Estimated by a model fitted to DFT

With ML-predicted HSE06, we obtain for C on O's site next to Mn on Hf's site in HfO2 (Pca21) (remark: shallow levels aren't counted) a (+/0) thermodynamic transition level above the valence band edge of 3.57 eV.